Estimated by a model fitted to DFT

The K_Hf-Sc_Zr complex in Hf0.5Zr0.5O2 in hafnia's polar orthorhombic form, with Hf and Zr in alternate (001) planes was studied in surrogate HSE06 (remark: shallow levels aren't counted), where its -1/-2 level relative to the VBM equals 1.34 eV. Within estimated HSE06, La on In's site next to P on In's site in zinc-blende InP is found to have a binding energy (Fermi level at the conduction band's bottom) of 0.37 eV. The Be_Al-Cl_O complex in theta-Al2O3 was studied in estimated HSE06 (remark: shallow levels aren't counted), where its transition level above valence band (+1/0) equals 0.4 eV. An O_i interstitial beside substitutional Ga on the Zr sublattice in baddeleyite (ZrO2) was studied in estimated HSE06, where its binding energy with pair and constituents neutral equals 1.12 eV. P_O bound to a nearest-neighbour O vacancy carrying total charge -1 in SiO2 [P3221] (α-quartz) was studied in ML-HSE06, where its migration barrier equals 4.98 eV. A complex of interstitial C and As occupying one Hf site at nearest-neighbour separation in monoclinic HfO2 [P21/c] was studied in ML-estimated HSE06 (remark: shallow levels aren't counted), where its transition level above valence band (0/-1) equals 3.39 eV. Within ML-predicted HSE06, a vacancy on the O sublattice in the first coordination shell of an interstitial La atom in hexagonal La2O3 is found to have a binding energy (positive if they attract) (v_O(-2) + La_i(-1) → v_O–La_i(-3)) of 1.38 eV. Ca on Si's site next to Y on Si's site in β-Si3N4 was studied in ML-predicted HSE06, where its complex binding energy for total charge 0 equals 1.06 eV. Within ML-HSE06, an extra, interstitial Si atom beside Sc on the Si site in diamond cubic Si [Fd-3m] is found to have an energy lowering upon pairing, Sc_Si(0) + Si_i(+2) → Sc_Si–Si_i(+2) of 1.83 eV. Sc in place of one Y atom beside an As_O substitution in bixbyite Y2O3 was studied in ML-estimated HSE06, where its binding energy (positive if they attract) (As_O(+1) + Sc_Y(0) → As_O–Sc_Y(+1)) equals 0.79 eV. The Ni_Ge substitutional defect directly beside As substituting for Ge in germanium was studied in ML-estimated HSE06, where its binding energy, neutral complex from neutral partners equals 0.88 eV. Within estimated HSE06, substitutional W on the Ga site directly beside the N-on-O substitution in beta-Ga2O3 is found to have a charge-neutral pair binding energy of 1.9 eV. Within ML-predicted HSE06, Mg occupying one Al site next to the Mn_i defect in wurtzite AlN is found to have a charge-neutral pair binding energy of 3.52 eV. Within estimated r2SCAN, Fe_int, q = +1 in Si2N2O [Cmc21] (orthorhombic) is found to have a diffusion barrier of 0.46 eV. Within ML-estimated HSE06, a single C atom replacing As paired with P substituting for Ga at nearest-neighbour distance in ZB GaAs is found to have a neutral complex dissociation energy of 1.36 eV. Within ML-r2SCAN, C hopping via vacancies in ZnSe [F-43m] (zinc-blende, on Se's site, paired with a vacancy of Se, charge 0) is found to have an energy barrier for diffusion (excluding formation) of 2 eV.